Machine-learning estimates, not calculations

[ML-predicted r2SCAN+rVV10] ZrN(100) [Fm-3m] on a RuSb2(101) [Pnnm] substrate (remark: this method failed a lab check: work of separation): interfacial work of separation = 1.96 J/m²
[ML-predicted r2SCAN+rVV10] P4/mmm MnPd(110) on Pnma Ir2Si(010): interfacial work of separation = 3.67 J/m²
[ML-predicted r2SCAN+rVV10] Pm-3m TiTc(100) on P21/m MoTe2(001): interfacial work of separation = 2.09 J/m²
[ML-predicted r2SCAN+rVV10] CuPd(110) on HfO2(−111) (baddeleyite structure) (remark: this method failed a lab check: a work of adhesion's change between two substrates): interfacial work of separation = 1.24 J/m²
[ML-predicted r2SCAN+rVV10] Pnma ZrGe(110) on R-3 TiNb3O6(10-11) (remark: this method failed a lab check: work of separation): interfacial work of separation = 1.43 J/m²
[ML-predicted r2SCAN+rVV10] CaMg2N2(0001) [P-3m1] on a Sr2NI(11-20) [R-3m] substrate: interfacial work of separation = 0.55 J/m²
[ML-predicted r2SCAN+rVV10] SrSi6N8(100) [Imm2] on a SrCaSi(100) [Pnma] substrate: interfacial work of separation = 2.03 J/m²
[ML-predicted r2SCAN+rVV10] V(110) [Im-3m] on a ZrO2(100) [Pca2_1] substrate (remark: this method failed a lab check: work of separation): interfacial work of separation = 2.92 J/m²
[ML-predicted r2SCAN+rVV10] Ti(10-11) [P6_3/mmc] on a NiTe2(0001) [P-3m1] substrate: interfacial work of separation = 2.72 J/m²
[ML-predicted r2SCAN+rVV10] LiGa(111) [Fd-3m] on a Hf(0001) [P6_3/mmc] substrate: interfacial work of separation = 2.08 J/m²
[ML-predicted r2SCAN+rVV10] HfB2(0001) [P6/mmm] on a KYS2(10-14) [R-3m] substrate (remark: this method failed a lab check: work of separation): interfacial work of separation = 1.46 J/m²
[ML-predicted r2SCAN+rVV10] SmRh(111) [Pm-3m] on a Ti5Se4(110) [I4/m] substrate: interfacial work of separation = 1.95 J/m²